ML-r2SCAN and r2SCAN+rVV10 predicts that diarsenic trioxide [R-3m, #166] has a high-frequency dielectric constant of 3.9.

an ML model of a learned potential gives a-Se0.53Ge0.25Ga0.22 a density (d) of 4.7 g/cm^3.

ML-HSE06 hybrid DFT gives SmZnPO [R-3m, #166] (remark: 4f levels left out) a predicted bandgap energy of 2.0 eV.

ML-r2SCANh predicts that TiTaIrO6 [Cc, #9] has a static ε_r of 34.

ML-r2SCAN+rVV10 predicts that I4/mmm Ba2ZrS4(001) on P-4m2 HgCdTe2(100) [zincblende (110)] (remark: this method failed a lab check) has a work of separation of 0.4 J m-2.

ML-r2SCAN+rVV10 gives C4H14B5NO11 [P-1] a hole effective mass m_p* of 20 m₀.

ML-HSE06 hybrid DFT predicts that interstitial P in InGaP2 [P-4m2] (remark: further charges may be stable) has a (+1/0) defect level above the top of the valence band of 0.9 eV.

ML-G0W0 with spin-orbit coupling gives MgCa3Zn2Te2Se4 [P-4m2] a predicted bandgap energy of 2.5 eV.